Surrogate-model predictions

Compound	Symmetry	Case	Theory	Remark	Result
bixbyite scandia	-	nitrogen interstitial migration, q = +1	ML-predicted r2SCAN meta-GGA	-	migration barrier 1.78 eV
α-aluminum oxide	R-3c, rhombohedral	beryllium incorporated on the aluminum sublattice paired with copper in an interstitial position	ML-HSE06 hybrid DFT	shallow levels aren't counted	ε(2-/0) − E_v 7.64 eV